All values below are estimates from a machine-learned model of what the named method would give, not calculations or measurements. Some random noise has been added.

Checked the ML-predicted r2SCAN relaxed work of separation (impurity left on the energetically preferred surface) for Al(111) on MgB-ended MgB2(10-14) (aluminium diboride structure) with 6.8 atoms of N per square nanometre trapped beneath the film (remark: not checked against measurements) and got 2.25 J/m2.
What does ML-predicted r2SCAN give for the dopant segregation energy (positive if the dopant prefers the semiconductor interior to every interface site) of the O interstitial where SrGe meets Si(110) (remark: an idealized interface)? about -1.5 eV.
Method: ML-predicted HSE06; property: neutral-pair binding energy (positive when the pair is more stable than its separate neutral parts); structure: β-Ga2O3 containing vanadium on the Ga sublattice and the O monovacancy as nearest neighbours; value: about -0.4 eV.
Based on ML-predicted r2SCAN, the interface segregation energy (referenced to the dopant inside the semiconductor, negative if the best interface site attracts it) for interstitial N at the interface of ScZn12 on Si(111) (remark: an idealized interface) is estimated at -2.11 eV.
In the case of the VSi2/Ge(001) heterointerface hosting S at an interstitial site (remark: an idealized interface), the interface segregation energy (lowest-energy interface site minus semiconductor bulk site) from ML-predicted r2SCAN is about -3.3 eV.
Using ML-predicted HSE06, we find that the total binding energy (fully separated minus clustered, neutral charge states throughout) for a monovacancy with two Se and one Ga substituted in its first shell in silicon is 6.98 eV.
Going by ML-predicted r2SCAN, the dopant segregation energy (best interface site relative to the semiconductor interior, negative if the interface is preferred) for a single Sb atom replacing Si at the interface of Cu on Si(001) (remark: an idealized interface) should be about -0.73 eV.
Property: neutral complex binding energy; system: substitutional Se on the S site and interstitial B in adjacent positions in the bulk 2H-MoS2 lattice; ML-predicted HSE06 value: about 0.5 eV.
For the K(110)/Ti-ended 211 MAX-type Ti2AlN(0001) boundary decorated with B at an areal density of 2.6 nm^-2 (remark: not checked against measurements), the work of separation at the ML-predicted r2SCAN level of theory is 1.16 J/m2.
ML-predicted HSE06 interstitial trapping energy (energy before capture minus energy after, neutral charge states throughout) for interstitial Zr bound to a single TeV defect in Si: 3.0 eV.
In ML-predicted HSE06, the neutral-interstitial binding energy associated with a single Ta interstitial attached to a complex of one vacancy and three Ga on adjoining lattice sites in germanium is 2.94 eV.
Note on the NbO/Si(111) interface with the N-on-Si substitution (remark: an idealized interface): interface segregation energy (referenced to the dopant inside the semiconductor, negative if the best interface site attracts it) with ML-predicted r2SCAN is -2.8 eV.
Q: What is the ML-predicted HSE06 neutral complex binding energy for Ba substituting for Ge next to Ru at an interstitial site in SiGe (F-43m)? A: about 2.4 eV.
If ML-predicted HSE06 is used for Se substituting for Si and W at a site normally held by Si side by side in Si (Fd-3m), the resulting neutral-pair binding energy is 1.48 eV.
For interstitial O at the boundary between SiGe(110) and a film of Hf5Sn3 (remark: an idealized interface), ML-predicted r2SCAN gives the segregation energy per atom (most stable interface position minus a position inside the semiconductor) as -1.98 eV.
Evaluating the total binding energy (energy released on assembling the neutral cluster from isolated neutral defects) for the SAs2V cluster in silicon with ML-predicted HSE06 gives about 6.12 eV.
Note that the ML-predicted r2SCAN segregation energy for one Ti atom in an interstitial position at the plane of contact between Cr and Si(001) (remark: an idealized interface) is about -2.4 eV.
